Estimates from a network trained on simulations for materials that may not exist

According to ML-DFT (r2SCAN), Be2 Ge2 O7 Sr1 [Pmn2<sub>1</sub>, #31] has an energy separation to the next conduction band of 0.9 eV.
According to ML-DFT (r2SCAN), Hf1 Mn2 O12 Si3 [P2<sub>1</sub>, #4] has an energy separation to the next conduction band of 0.0 eV.
According to ML-r2SCAN+rVV10, KTaH2Cl8 [P-1] has an energy separation to the next conduction band of 0.1 eV.
At the ML-DFT (r2SCAN) level, Ba2ReO5(OLi) [Cc] shows an energy separation to the next conduction band of 0.2 eV.